Surrogate-model predictions

With estimated DFT-HSE06, we obtain for In on the Si site neighboring a Fe interstitial defect in beta-silicon carbide (remark: shallow levels aren't counted) a (2+/+) CTL above the VBM of 0.27 eV.
With ML-estimated DFT-HSE06, we obtain for As on the O site neighboring Si on the O site in α-aluminium oxide (R-3c, No. 167) a binding energy E_b (Fermi level at the valence band maximum, positive = bound) of -4.22 eV.
With ML-predicted DFT-HSE06, we obtain for I on the O site neighboring Sc on the Hf site in monoclinic hafnium dioxide (P21/c, No. 14) a binding energy E_b ((I_O–Sc_Hf)[2+] from I_O[3+] + Sc_Hf[-], positive = bound) of 1.52 eV.
With estimated DFT-HSE06, we obtain for Re on the Zr site neighboring a H interstitial defect in m-zirconium oxide a binding energy E_b ((Re_Zr–H_i)[2-] from Re_Zr[-] + H_i[-], positive = bound) of 0.34 eV.
Calculations on substitutional Ga neighboring a vanadium interstitial defect in silicon with ML-estimated DFT-HSE06 (remark: shallow levels aren't counted) yield a (+/0) CTL above the VBM of 0.88 eV.